Approximate values: calculated results with some random noise added.

Within approximate r2SCAN+rVV10 with HSE06 band edges, the conduction band step from WS2 to Cu3VS4 for the Cu3VS4(110)/WS2(0001) heterojunction comes to about 0.67 eV.
System: a MgPSe3/InSe van der Waals heterostructure (remark: this method failed a lab check: barrier for holes); functional: approximate r2SCAN+rVV10 with HSE06 band edges; valence band step from MgPSe3 to InSe: -0.11 eV.
For the segregation energy per defect of a Σ11(113) grain boundary in Rh with substitutional P at the loose site, approximate LDA (VASP, on a learned potential's structure, mesh ang: 32) yields -0.7 eV.
The interfacial segregation energy relative to bulk Si0.5Ge0.5 for In substituting for Ge or Si at the interface between Si0.5Ge0.5 and the Ge(001) substrate (0.78×10¹⁴ cm⁻²) (remark: the alloy is an ordered stand-in), according to approximate DFT-r2SCAN, is -0.2 eV.
For the boron dopant replacing silicon at site 1 of atomic plane 2 (coordinated by 4 Si) at the interface between silicon and amorphous Ti0.50Si0.50, sample 26, we find the approximate r2SCAN (Ansatz, unrelaxed, k points: 4) electron Schottky barrier shift Δφ_Bn to be 0.2 eV.
According to approximate r2SCAN+rVV10, the ideal work of separation (W_sep) for ScNi2(110)/β-MoTe2(001) equals about 2.2 J m-2.
